* InCo₂AgS₄ (I-42m), V_Co defect: ML-r2SCAN with HSE06 band edges (remark: further charges may be stable) transition level above valence band (0/-1) 0.80 eV
* C₁₄H₁₀N₂O (P-1), Mg_C defect: ML-hybrid DFT (HSE06) (remark: further charges may be stable) transition level above valence band (0/-1) 2.68 eV
* WHf₂CaO₈ (Cmmm), Caᵢ defect: ML-r2SCAN with HSE06 band edges (remark: further charges may be stable) transition level above valence band (0/-1) 3.55 eV
* α-calcium silicon nitride, Rh_Ca defect: ML-hybrid DFT (HSE06) (remark: further charges may be stable) transition level above valence band (0/-1) 2.10 eV
* FeMnO₂ (C2/m), V_O defect: ML-hybrid DFT (HSE06) (remark: further charges may be stable) transition level above valence band (0/-1) 2.08 eV
* MgSnO3 (R3c), Mg vacancy: ML-hybrid DFT (HSE06) (remark: further charges may be stable) transition level above valence band (0/-1) 1.53 eV
* ZnRa₂F₆ (I4/mmm), Zn_F defect: ML-r2SCAN with HSE06 band edges (remark: further charges may be stable) transition level above valence band (0/-1) 4.99 eV
* zinc tetraphosphide (P4₁2₁2), Si_P defect: ML-hybrid DFT (HSE06) (remark: further charges may be stable) transition level above valence band (0/-1) 0.03 eV
* strontium dialuminate (C2/c), Mn_Sr defect: ML-hybrid DFT (HSE06) (remark: further charges may be stable) transition level above valence band (0/-1) 4.61 eV
* Bi₃Sr₃SbSi₂O₁₄ (P321), Fe_Sb defect: ML-hybrid DFT (HSE06) (remark: further charges may be stable) transition level above valence band (0/-1) 0.93 eV
* potassium hexahydridoplatinate(IV) (Fm-3m), V_H defect: ML-hybrid DFT (HSE06) (remark: further charges may be stable) transition level above valence band (0/-1) 4.23 eV
* BaAgScO3 (P2), Ba vacancy: ML-r2SCAN+rVV10 with HSE06 band edges (remark: further charges may be stable) transition level above valence band (0/-1) 0.34 eV
* K₃BAs₂ (C2/c), C_As defect: ML-hybrid DFT (HSE06) (remark: further charges may be stable) transition level above valence band (0/-1) 1.16 eV
* YSrF₅ (C2/c), Li_Sr defect: ML-r2SCAN with HSE06 band edges (remark: further charges may be stable) transition level above valence band (0/-1) 2.46 eV
* SiSeS (C2/m), Al_Si defect: ML-hybrid DFT (HSE06) (remark: further charges may be stable) transition level above valence band (0/-1) 0.68 eV
* GaMg₂SbN₄ (Pc), N_Sb defect: ML-r2SCAN with HSE06 band edges (remark: further charges may be stable) transition level above valence band (0/-1) 2.38 eV
* Ba₂NiB₂O₆ (R-3m), K_Ba defect: ML-hybrid DFT (HSE06) (remark: further charges may be stable) transition level above valence band (0/-1) 0.31 eV
* Tl₂As₈IBrO₁₂ (P-4), Ni_I defect: ML-hybrid DFT (HSE06) (remark: further charges may be stable) transition level above valence band (0/-1) 2.15 eV
* ThAsPH2O6 (P21), H vacancy: ML-r2SCAN with HSE06 band edges (remark: further charges may be stable) transition level above valence band (0/-1) 2.31 eV
* Ge₂As₂S₆ (Pc), V_S defect: ML-hybrid DFT (HSE06) (remark: further charges may be stable) transition level above valence band (0/-1) 2.04 eV
* Sr₃BaSiH₆O₆ (P-1), Cl_O defect: ML-hybrid DFT (HSE06) (remark: further charges may be stable) transition level above valence band (0/-1) 3.65 eV
* GaCdAgTe₃ (Cm), Cd_Ga defect: ML-hybrid DFT (HSE06) (remark: further charges may be stable) transition level above valence band (0/-1) 0.04 eV
* Zn2HfGeO6 (P-1), O vacancy: ML-r2SCAN with HSE06 band edges (remark: further charges may be stable) transition level above valence band (0/-1) 4.43 eV
* zinc diphosphide (P2₁/c), Ge_P defect: ML-hybrid DFT (HSE06) (remark: further charges may be stable) transition level above valence band (0/-1) 0.87 eV